ML-r2SCAN gives intermetallic Sc₃AuAl₃ [C2/m, No. 12] a width of hyperbolic range of 0.00 eV. ML-r2SCAN predicts that the scandium rhodium arsenide ScRhAs₂ [Pnma, No. 62] has a width of hyperbolic range of 0.00 eV. ML-r2SCAN gives Ba₅Sn₃Sb₂Rh₅ [P6₃/mmc, No. 194] a width of hyperbolic range of 0.00 eV. ML-r2SCAN predicts that Ba2Na4Sr3Zn6Ga9 [Pm] has a width of hyperbolic range of 0.00 eV. ML-r2SCAN predicts that the lanthanum lutetium arsenide LaLu₄As₂ [Cmmm, No. 65] has a width of hyperbolic range of 0.00 eV. ML-r2SCAN predicts that intermetallic Zr₄NiBi [Immm, No. 71] has a width of hyperbolic range of 0.00 eV. ML-r2SCAN predicts that intermetallic SrLa₂MgNi [P4/mmm, No. 123] has a width of hyperbolic range of 0.00 eV. ML-r2SCAN predicts that the calcium palladium silicide CaPd₄Si₂ [P4₂/mnm, No. 136] has a width of hyperbolic range of 0.00 eV. ML-r2SCAN gives intermetallic LaCo₂Ga₂ [I4/mmm, No. 139] a width of hyperbolic range of 0.00 eV. ML-r2SCAN gives Y₅B₃Sb₄Rh₁₁ [P6̄m2, No. 187] a width of hyperbolic range of 0.00 eV. ML-r2SCAN predicts that intermetallic La₃Y₃Mn₄Ir₁₄ [P2/m, No. 10] has a width of hyperbolic range of 0.00 eV. ML-r2SCAN predicts that Ni2Au3Zn [P4/mmm] has a width of hyperbolic range of 0.00 eV.